Machine-learning estimates, not calculations

At the surrogate r2SCAN+rVV10 level, the YGe(010) (Cmcm)/Ag2BaS2(0001) (P-3m1) interface (remark: this method failed a lab check: work of separation) shows a W_sep of 1.59 J m-2. According to surrogate r2SCAN+rVV10, the MoSi2(110) (I4/mmm)/MoTe2(0001) (P6_3/mmc) interface (remark: this method failed a lab check: work of separation) has a W_sep of 0.83 J m-2.